These calculated values have been blurred a little, so none is exact.

If you need the binding energy for neutral pair from neutral constituents (positive means attraction) for a Te–Be defect pair (Te_As–Be_Al) in AlAs, approximate HSE06 gives 2.51 eV.
With the approximate HSE06 functional, the binding energy for neutral pair from neutral constituents (positive means attraction) for a vacancy–Zr defect pair (Vac_O–Zr_Y) in bixbyite Y2O3 works out to 0.7 eV.
The entry for a H–F defect pair (H_i–F_O) in alpha-quartz SiO2 (remark: the host may rearrange around F_O(0)) records the approximate HSE06 binding energy for neutral pair from neutral constituents (positive means attraction) as about 4.63 eV.
Applied to an O–Cl defect pair (O_S–Cl_S) in 2H-MoS2, approximate HSE06 gives the binding energy for neutral pair from neutral constituents (positive means attraction) as -0.20 eV.
Using approximate HSE06, we find that the binding energy for neutral pair from neutral constituents (positive means attraction) for a Ti–Ge defect pair (Ti_Ga–Ge_Ga) in monoclinic Ga2O3 is about -0.19 eV.
The binding energy for neutral pair from neutral constituents (positive means attraction) that approximate HSE06 assigns to a vacancy–Na defect pair (Vac_O–Na_Zn) in ZnO (remark: a level of Na_Zn may be missing) is 2.65 eV.
Method: approximate HSE06; property: binding energy for neutral pair from neutral constituents (positive means attraction); structure: a H–vacancy defect pair (H_i–Vac_O) in theta-Al2O3; value: 1.87 eV.
Entry for C on N's site next to a vacancy of O in Si2N2O (Cmc21): approximate HSE06 binding energy for neutral pair from neutral constituents (positive means attraction) = about 0.34 eV.
